SrTi on amorphous Al2O3 with 4.5 O/nm² between them
functional: ML-r²SCAN
remark: a learned potential made the glass; this method failed a lab check
WF_eff: 3.1 eV

Hf24ZrSn2N28 (space group I-4, no. 82)
functional: ML-HSE06
predicted band gap: 0.0 eV

46.4Nb2O5-35.5La2O3-18.2SiO2 glass (mol%)
functional: ML-r²SCAN with HSE06's shift
remark: a learned potential made the glass; this method failed a lab check
predicted Tauc gap: 4.6 eV

As34Ga25Se41 glass
functional: ML-r²SCAN+rVV10
remark: a learned potential made the glass
formation energy: -0.3 eV per atom

Al (aluminum), dilute Ni dopant
functional: ML-r²SCAN
enthalpy of dissolution of the solute from its elemental form: -0.9 eV

Ag2ScInS4 (space group P2)
functional: ML-r²SCAN+rVV10
effective mass of a hole (m*h): 1.1 m₀

YbSe2 (space group P4/nmm, no. 129), (106) facet
functional: ML-r²SCAN
work function φ: 5.1 eV

C8H6FNO2 (space group P2_12_12_1, no. 19)
functional: ML-r²SCAN+rVV10
electron effective mass m*: 7 m₀

β-WP2(010) grown on hexagonal Si3N4(10-10), fit 3
functional: ML-r²SCAN+rVV10
remark: this method failed a lab check
work of separation per unit area: 1.7 J/m^2

Rb2NaWF6 (space group Fm-3m, no. 225), (221) facet
functional: ML-r²SCAN+U
γ_surf: 0.5 J/m^2

Sn4As3/SiGe(110) contact
functional: ML-r²SCAN
energy per unit interface area: 0.6 J/m^2

tetragonal MnAl(001) on top of orthorhombic RuP2(101)
functional: ML-r²SCAN+rVV10 with HSE06 band edges
remark: this method failed a lab check
n-type SBH: 0.4 eV

Ti5Zr2N13 (space group Pm, no. 6), (10-1) facet
functional: ML-r²SCAN
γ_surf: 1.1 J/m^2

TeS (space group Fddd, no. 70), (101) facet, from the bulk band edges
functional: ML-HSE06
ionization potential: 5.3 eV

La2ScRhO6 (space group P2_1/c, no. 14), evaluated at temperature T = 300 K
functional: ML-r²SCAN
monoisotopic lattice thermal conductivity: 5 W m⁻¹ K⁻¹

LaNiAl6 (space group P4/mmm, no. 123), neutral V_Ni, nickel-rich environment
functional: ML-r²SCAN
defect formation energy: 2.6 eV